Rough figures, taken from calculations and perturbed at random

- monoclinic zirconium(IV) oxide in P2_1/c, nearest-neighbor Sr_Zr–Ga_Zr pair: approximate HSE06 (remark: the host may rearrange around Ga_Zr–Sr_Zr(0); the host may rearrange around Ga_Zr–Sr_Zr(-1)) acceptor ionization energy (-1/0) 0.47 eV
- α-aluminum(III) oxide in R-3c, nearest-neighbor H_i–C_Al pair: approximate HSE06 (remark: C_Al–H_i(+2) may not be converged) (0/+2) thermodynamic transition level above the valence band edge 3.21 eV
- wurtzite GaN in P63mc, B on Ga's site next to C on N's site: approximate HSE06 (remark: B_Ga–C_N(+4) has rearranged away from the named sites; B_Ga–C_N(+3) has rearranged away from the named sites) (+3/+4) thermodynamic transition level above the valence band edge 0.27 eV
- monoclinic hafnium(IV) oxide in P2_1/c, nearest-neighbor N_i–F_O pair: approximate HSE06 (remark: F_O–N_i can rearrange into a lower defect) (+2/+3) thermodynamic transition level above the valence band edge 2.55 eV